Estimates for ideal, clean interfaces

P4132 Nb3Al2C(110) on R-3 CaMgC2O6(21-34)
functional: estimated r²SCAN+rVV10
remark: this method failed a lab check: work of separation
work per unit area to separate the interface into two free surfaces: 1.05 J/m2